At the ML-r2SCAN meta-GGA level, Dy3WGa3Sn2 (P21/c) shows a resistivity scaling figure of merit ρλ for the best axis of 34.1 ×10⁻¹⁶ Ω m².